Estimates only: a machine-learned model predicted what each named method would give, and no value below is a calculation or measurement. Some random noise has been added.

Result for one Nb atom in an interstitial position at the boundary between germanium(110) and a film of titanium nitride (remark: an idealized interface), ML-estimated r2SCAN level, interface segregation energy: -3.5 eV.
Density functional theory with ML-estimated r²SCAN+rVV10 puts the relaxed adhesion energy (work per area to split the interface, minimized over which surface keeps the impurity) for an overlayer of silver(111) on baddeleyite-structured hafnium oxide (111) with Al at a coverage of 0.14 ML at the buried interface (remark: this method failed a lab check: a work of adhesion's change between two substrates) at 0.95 J/m^2.
For the full dissociation energy (cost of separating the cluster into a vacancy and individual dopants, all neutral) for a single Se3BeV defect in Ge, the ML-estimated HSE06 value is 7.3 eV.
Property: relaxed interfacial work of separation; system: the rhodium(111)/lithium niobate (11-20) interface after the addition of O impurities at 1.2e15 cm⁻² (remark: not checked against measurements); ML-estimated r2SCAN value: 0.12 J/m^2.
Entry for the cadmium–palladium complex (Cd_Be–Pd_i) in wurtzite beryllium monoxide (P63mc, No. 186): ML-estimated HSE06 association energy for neutral defects (> 0 is attractive) = about 1.0 eV.
The binding energy (positive if they attract) (between neutral defects) obtained with ML-estimated HSE06 for Co on Si's site next to Sr on Si's site in zinc-blende SiGe (F-43m, an ordered alloy) is about 0.8 eV.
Checked the ML-estimated HSE06 binding energy (neutral defects, positive = bound) for a complex of an interstitial vanadium atom and Cr incorporated on the Si sublattice in zinc-blende SiGe (ordered mixed crystal) and got about 2.87 eV.
ML-estimated r²SCAN+rVV10 predicts the relaxed adhesion energy (work per area to split the interface, minimized over which surface keeps the impurity) for osmium(0001) deposited over H impurities at 1.2e15 cm⁻² on C54-structured titanium disilicide (010) (remark: this method has passed no lab check, and failed one on pairs that react) to be 2.9 J/m^2.
We report the ML-estimated r2SCAN interfacial work of separation for lanthanum oxyorthosilicate (-101) coated with indium(101), with 5.5 atoms/nm² of N at the boundary (remark: not checked against measurements) as 0.5 J/m^2.
With exchange and correlation described by ML-estimated HSE06, the association energy (neutral defects, energy cost of separating the pair) for the Cr-Si pair (Cr_W–Si_W) in 2H-tungsten diselenide is about 0.40 eV.
Next is Hf on Si's site next to In on Si's site in zinc-blende SiGe (F-43m, an ordered alloy), where ML-estimated HSE06 puts the binding energy E_b (neutral defects, positive means attraction) at 0.5 eV.
If you need the interstitial-to-cluster binding energy for a single O interstitial bound to the dopant-decorated vacancy C4V in Si-I (remark: all defects neutral), ML-estimated HSE06 gives about -0.18 eV.
